# Surrogate-model predictions for known or invented materials (not simulated directly)

compound  symmetry  method  formation energy [eV/atom]
Li2CaGa2O5  C222  ML-HSE  -2.23
Ta<sub>7</sub>Ru<sub>16</sub>Al<sub>9</sub> intermetallic  P4/mmm  ML-r²SCAN  -0.79